BAs (space group F-43m), (110) surface / ML-RPBE / DFT-RPBE adsorption energy E_ads of C: 3.46 eV
Y2Sn3Te3S3 (space group Ima2) / ML-HSE / predicted electronic band gap: 0.78 eV
trigonal MgBr2(0001)/trigonal ZrS2(0001) / ML-r²SCAN+rVV10 (remark: this method failed a lab check) / work of separation W_sep: 0.20 J m⁻²
TlZrCoNi (space group Amm2) / ML-r²SCAN / shear modulus: 49 GPa